Neural-network predictions for possibly hypothetical materials (not first-principles results)

With ML-DFT (r2SCAN), we obtain for crystalline Ta3Be on a-Al2O3, with 4.5 O/nm² at the interface (remark: a learned potential made the glass; this method failed a lab check) an effective work function of 3.9 eV.